Rough figures, taken from calculations and perturbed at random

monoclinic HfO2, nearest-neighbor pair of an O vacancy and substitutional Sn on the Hf sublattice by approximate HSE06 => binding energy (positive if they attract) (Sn_Hf(-1) + v_O(0) → Sn_Hf–v_O(-1)) 2.32 eV